Estimates, from a fitted model

# ML-estimated formation enthalpy per atom [eV/atom]; ML-estimated linear thermal expansivity [10⁻⁶/K]
Pb3SnBr8, -0.92, 29.3
HfLiNO, -2.42, 9.8
GaBa, -0.44, 19.4
MgTi4 (P6_3/mmc), 0.02, 9.9
GdAl12, -0.18, 16.6
Yb2Nb3, -0.01, 11.1
V0.3Ta1.7H0.94 (C222), -0.14, 8.2
FeZr, -0.19, 7.7